Surrogate-model predictions (not simulated directly)

ML-DFT-r2SCAN run on SrCa₈Sb₆ (R3̄) (remark: without LO-TO splitting) finished: highest optical phonon frequency at Γ = 209 1/cm
ML-r²SCAN+U run on EuFeIn₂O₆ (R3) (remark: without LO-TO splitting) finished: highest optical phonon frequency at Γ = 619 1/cm
ML-DFT-r2SCAN run on TlTaF₆ (P2₁/m) (remark: without LO-TO splitting) finished: highest optical phonon frequency at Γ = 692 1/cm
ML-DFT-r2SCAN run on CsTlMo₂O₈ (P3̄m1) (remark: without LO-TO splitting) finished: highest optical phonon frequency at Γ = 982 1/cm
ML-DFT-r2SCAN run on CsScS2 (P213) (remark: without LO-TO splitting) finished: highest optical phonon frequency at Γ = 376 1/cm
ML-r²SCAN+U run on Cu2NbO4F (P21/c) (remark: without LO-TO splitting) finished: highest optical phonon frequency at Γ = 852 1/cm
ML-DFT-r2SCAN run on Cu₂NdAl₃O₈ (Pn3̄m) (remark: without LO-TO splitting) finished: highest optical phonon frequency at Γ = 794 1/cm
ML-r²SCAN+U run on La₂Fe₄CoO₉ (P1̄) (remark: without LO-TO splitting) finished: highest optical phonon frequency at Γ = 621 1/cm
ML-DFT-r2SCAN run on BaLaZr₃Os₂SnS (I4/mmm) (remark: without LO-TO splitting) finished: highest optical phonon frequency at Γ = 302 1/cm
ML-r²SCAN0 run on LaZr₂SbP₂O₁₂ (P2₁/m) (remark: without LO-TO splitting) finished: highest optical phonon frequency at Γ = 1155 1/cm
ML-r²SCANh run on PbY₈In₇O₂₄ (P1̄) (remark: without LO-TO splitting) finished: highest optical phonon frequency at Γ = 632 1/cm
ML-r²SCANh run on MgCrO₄ (Pnma) (remark: without LO-TO splitting) finished: highest optical phonon frequency at Γ = 1052 1/cm
ML-r²SCAN+rVV10 run on CsYMnBr₆ (P312) (remark: without LO-TO splitting) finished: highest optical phonon frequency at Γ = 212 1/cm
ML-DFT-r2SCAN run on SiGe2 (Cmce) (remark: without LO-TO splitting) finished: highest optical phonon frequency at Γ = 426 1/cm
ML-DFT-r2SCAN run on La₆RhIr₃ (P2₁/m) (remark: without LO-TO splitting) finished: highest optical phonon frequency at Γ = 159 1/cm
ML-DFT-r2SCAN run on HgAsO3 (C2/m) (remark: without LO-TO splitting) finished: highest optical phonon frequency at Γ = 816 1/cm